Estimates from a network trained on simulations for known or invented materials

Cs3Ca2NpSe6 (No. 19) by ML-r2SCAN+rVV10 -> shear modulus 15 GPa
TiVCu4In2 (No. 123) by ML-r2SCAN -> shear modulus 49 GPa
K16La20Te3S34O (P212121) by ML-r2SCAN -> shear modulus 23 GPa
YMg5Rh6 (No. 139) by ML-r2SCAN -> shear modulus 59 GPa
Mg4P6N12Se (I-43m) by ML-r2SCAN -> shear modulus 77 GPa
Zn5Sn3(CN2)2N6 (R-3m) by ML-PBEsol -> shear modulus 38 GPa
PtGe2Si2Te2 (C2/m) by ML-r2SCAN+rVV10 -> shear modulus 41 GPa
Mg3Co2Zn (No. 227) by ML-r2SCAN+rVV10 -> shear modulus 47 GPa
NbVO5 (No. 57) by ML-r2SCAN -> shear modulus 46 GPa
Y2ScTe2 (No. 127) by ML-r2SCAN+rVV10 -> shear modulus 40 GPa
Ga3B15As9Se4S9 (Cc) by ML-r2SCAN+rVV10 -> shear modulus 46 GPa
Ti2Ta2Mn6GaAl3C6 (No. 15) by ML-r2SCAN -> shear modulus 114 GPa
bismuth(II) oxide (BiO) (No. 6) by ML-r2SCAN+rVV10 -> shear modulus 18 GPa
TiFe2B2 (No. 221) by ML-r2SCAN -> shear modulus 163 GPa
Ru2GeP (P21/c) by ML-r2SCAN -> shear modulus 104 GPa
CuReAu3 (No. 87) by ML-r2SCAN -> shear modulus 45 GPa
MgMnSiCl5 (No. 2) by ML-r2SCAN+U -> shear modulus 6 GPa
In2RhS4 (Imma) by ML-r2SCAN+rVV10 -> shear modulus 22 GPa
Ag4SnTe5 (No. 82) by ML-r2SCAN+rVV10 -> shear modulus 8 GPa
CaMgPt2P2 (No. 26) by ML-r2SCAN -> shear modulus 44 GPa
La16CoNi28As24Pt7Rh4 (No. 65) by ML-r2SCAN -> shear modulus 54 GPa
Cs2Ti3InCo3S9 (C2) by ML-r2SCAN -> shear modulus 13 GPa
Cu2ZnGeTeS3 (No. 8) by ML-r2SCAN+rVV10 -> shear modulus 33 GPa
Be2Fe8Ni3Ir2 (No. 10) by ML-r2SCAN -> shear modulus 82 GPa